{"compound": "Mn5Co", "space_group": "P63/mmc, No. 194", "method": "ML-r2SCAN meta-GGA", "formation enthalpy [eV atom⁻¹]": 0.0}
{"compound": "Pd8AlGe2", "space_group": "C2/m, No. 12", "method": "ML-r2SCAN meta-GGA", "formation enthalpy [eV atom⁻¹]": -0.5}
{"compound": "Sr5Ni2O9", "space_group": "P321, No. 150", "method": "ML-r²SCAN+U+rVV10", "formation enthalpy [eV atom⁻¹]": -2.3}
{"compound": "SrAl5GaGe2Te8", "space_group": "Cm", "method": "ML-r²SCAN+rVV10", "formation enthalpy [eV atom⁻¹]": -0.5}
{"compound": "NiSi2N3", "space_group": "Imm2, No. 44", "method": "ML-HSE06 hybrid DFT", "formation enthalpy [eV atom⁻¹]": -0.8}
{"compound": "Sr2PtAu", "space_group": "P21/m, No. 11", "method": "ML-r2SCAN meta-GGA", "formation enthalpy [eV atom⁻¹]": -0.9}
{"compound": "Rb3Hg4F12", "space_group": "Im-3, No. 204", "method": "ML-r2SCAN meta-GGA", "formation enthalpy [eV atom⁻¹]": -2.0}
{"compound": "Sc3SBr7", "space_group": "P3m1, No. 156", "method": "ML-r²SCAN+rVV10", "formation enthalpy [eV atom⁻¹]": -2.0}
{"compound": "Nb16SiNiSe8S8", "space_group": "Ima2, No. 46", "method": "ML-r2SCAN meta-GGA", "formation enthalpy [eV atom⁻¹]": -1.1}
{"compound": "CdIn2S4", "space_group": "C2/m, No. 12", "method": "ML-r2SCAN meta-GGA", "formation enthalpy [eV atom⁻¹]": -0.7}
{"compound": "MgPt8Al2", "space_group": "Immm", "method": "ML-r2SCAN meta-GGA", "formation enthalpy [eV atom⁻¹]": -0.7}
{"compound": "Ni3CuGe2", "space_group": "P6/mmm, No. 191", "method": "ML-DFT (PBEsol)", "formation enthalpy [eV atom⁻¹]": -0.2}